Surrogate-model predictions

monoclinic ZrO2 [P21/c], F_i-O_i pair / ML-HSE06 (remark: shallow levels aren't counted) / location of ε(-1/-3) above the valence band edge: 2.6 eV
polar orthorhombic HfO2, complex of Nb at a Hf site and Ta replacing a Hf atom / surrogate HSE06 (remark: shallow levels aren't counted) / ε(-2/-3) referenced to the valence band edge: 5.39 eV
monoclinic Ga2O3, complex of manganese in place of one gallium atom and a vacancy on the gallium site / ML-HSE06 (remark: shallow levels aren't counted) / transition level above valence band (0/-1): 1.64 eV
α-quartz SiO2, complex of Ba substituting for Si and a K atom at an interstitial site / ML-predicted HSE06 (remark: shallow levels aren't counted) / 0/-1 thermodynamic level (from VBM): 2.5 eV
2H-WSe2 [P63/mmc], Ni interstitial directly beside the F_i defect / ML-HSE06 (remark: shallow levels aren't counted) / position of the 0/-1 level above the VBM: 1.12 eV
wurtzite AlN [P63mc], interstitial Be paired with a Cl interstitial / ML-estimated HSE06 (remark: shallow levels aren't counted) / +1/-1 thermodynamic level (from VBM): 4.48 eV
β-Si3N4, Ga substituting for Si and Sn substituting for Si on neighbouring sites / surrogate HSE06 (remark: shallow levels aren't counted) / thermodynamic charge transition level (-1/-3) from the valence band: 4.68 eV
germanium, As_Ge-Li_i complex / ML-predicted HSE06 (remark: shallow levels aren't counted) / thermodynamic +2/0 level above the valence band: 0.56 eV
periclase (MgO), Y on Mg's site next to a vacancy of O / ML-estimated HSE06 (remark: shallow levels aren't counted) / transition level for 0/-1 relative to the VBM: 6.5 eV
4H-SiC [P63mc], Mg on Si's site next to interstitial F / surrogate HSE06 (remark: shallow levels aren't counted) / transition level above valence band (+1/0): 0.52 eV
rutile SnO2 [P42/mnm], complex of Ca on the Sn sublattice and a single Cr interstitial at nearest-neighbour separation / surrogate HSE06 (remark: shallow levels aren't counted) / ε(+1/0) − E_V: 2.41 eV
cubic BN, Hf at a site normally held by B as a nearest neighbour of Mo occupying one B site / surrogate HSE06 (remark: shallow levels aren't counted) / transition level for +4/+3 relative to the VBM: 0.35 eV
wurtzite GaN, complex of the Ga_i defect and an extra H atom between lattice sites at nearest-neighbour separation / ML-predicted HSE06 (remark: shallow levels aren't counted) / +4/+2 level relative to the VBM: 0.91 eV
theta-Al2O3 [C2/m, no. 12], vanadium interstitial defect neighboring a carbon interstitial defect / ML-predicted HSE06 (remark: shallow levels aren't counted) / (4+/3+) transition level above the valence band: 0.66 eV
HfZrO4 [Pc], nearest-neighbour configuration of the Mn_Zr substitutional defect and substitutional Mg on the Hf site, an ordered alloy / ML-estimated HSE06 (remark: shallow levels aren't counted) / transition level above valence band (-3/-4): 3.19 eV
zinc-blende GaAs [F-43m], Mg_Ga-Mg_Ga complex / ML-estimated HSE06 (remark: shallow levels aren't counted) / -1/-2 thermodynamic level (from VBM): 0.27 eV